crystal	space group	case	method	remark	result
MgGe(PO₄)₂	I4/mmm	(116)-oriented surface, from the bulk band edges	ML-HSE06	-	ionization energy 9.51 eV
Na₂BSO₄F₃	P1̄	(100)-oriented surface	ML-r2SCAN	-	ionization energy 7.39 eV
68ZrO₂–27BaO–5HfO₂ glass (mol%)	-	-	ML-r²SCAN+rVV10	a learned potential made the glass	volumetric mass density 5.52 g/cm^3
CaLu₂ZrTe₆	C2/m	-	ML-r²SCAN+rVV10	-	bulk modulus B0 29.5 GPa
MnIn2Te2SeS	P-1	-	ML-r2SCAN	-	hole effective mass mp* 1.27 mₑ
Sr₂MgTi₃O₉	P4/mmm	vacancy-mediated Sr self-diffusion, ion charge: 2, path: the easiest	ML-r²SCAN on a learned potential's paths	-	barrier height for migration 3.94 eV
Ti(GeO₃)₂	P2₁/c	-	ML-r2SCAN	-	static dielectric constant κ 18.1
glassy Mo₄₂W₃₀Y₂₈	-	-	ML-r2SCAN	a learned potential made the glass	formation energy E_f 0.39 eV per atom
37Ta₂O₅–32.9TeO₂–30.1SiO₂ glass (mol%)	-	-	ML-r2SCAN	a learned potential made the glass	ε(0) 14.3
ZrCu₄	I4/m	-	ML-r2SCAN	-	Drude plasma energy ħΩ_p 3.77 eV
crystalline Mo3VN4 on amorphous SiO2	-	-	ML-r2SCAN	a learned potential made the glass; this method failed a lab check	effective work function 3.83 eV
InScCr₂O₈·2H₂O	P1̄	-	ML-r2SCAN	-	static dielectric constant κ 9.4
WRh₃/CdZnTe₂(001) Schottky junction	-	-	ML-r²SCAN with HSE06 band edges	this method failed a lab check	electron barrier height 0.97 eV
interface of KNbO₃ with LaₓY₁₋ₓScO₃ (x = 0.5), coherently strained to (001)-oriented Ba₀.₅Pb₀.₅TiO₃	-	-	an ML model of a dielectric-dependent hybrid with spin–orbit coupling	this method failed a lab check	CBM of La₀.₅Y₀.₅ScO₃ relative to KNbO₃ 3.39 eV
a-SiO₂/a-HfO₂ interface with Sm–Mg oxide interlayer (cation ratio 75:25)	-	-	ML-r2SCAN	a learned potential made the glass; this method failed a lab check; the HfO2 is largely crystalline	threshold voltage shift ΔVth -0.477 V
CsAl2ZnPt	P21/m	-	ML-HSE06	-	predicted energy gap 0.00 eV
Be₃W/HfSiO₄ interface, with 4.5 O/nm² at the interface	-	-	ML-r2SCAN	a learned potential made the glass	work per unit area to separate the interface without relaxation 2.22 J/m^2
film of chalcopyrite AgAlTe₂(103) on cubic GeTe(110)	-	-	ML-r²SCAN+rVV10	this method failed a lab check	work of separation W_sep 0.59 J/m^2
fcc Ag	-	In at infinite dilution	ML-r2SCAN	-	dissolution energy from the elemental solute -0.28 eV
interface of Ge₁₋ₓSnₓ (x = 0.03125) with Si₀.₂₁₈₇₅Ge₀.₇₅Sn₀.₀₃₁₂₅, coherently strained to (001)-oriented GaAs	-	-	ML-HSE06 with spin–orbit coupling	this method failed a lab check	CBM of Si₀.₂₁₈₇₅Ge₀.₇₅Sn₀.₀₃₁₂₅ relative to Ge₀.₉₆₈₇₅Sn₀.₀₃₁₂₅ 0.07 eV
KGaBiSb₃	Pnma	-	ML-r²SCAN and r²SCAN+rVV10	-	high-frequency dielectric constant 15.4
Cs₂VSbSeS₄	Pnma	Sb-on-vanadium antisite defect, optimal growth conditions for forming the defect	ML-r²SCAN with HSE06 band edges	further charges may be stable	ΔHf (EF = E_VBM + Eg/2) 0.50 eV
interface of KTaₓNb₁₋ₓO₃ (x = 0.5) with BaₓPb₁₋ₓTiO₃ (x = 0.5), coherently strained to (001)-oriented La₀.₅Bi₀.₅Ga₀.₇₅Sc₀.₂₅O₃	-	-	an ML model of a dielectric-dependent hybrid with spin–orbit coupling	this method failed a lab check	CBM of Ba₀.₅Pb₀.₅TiO₃ relative to KTa₀.₅Nb₀.₅O₃ 0.19 eV
Zr₂Pt₂Mg	P4/mbm	-	ML-r2SCAN	-	electrical resistivity at 300 K 39.9 uOhm cm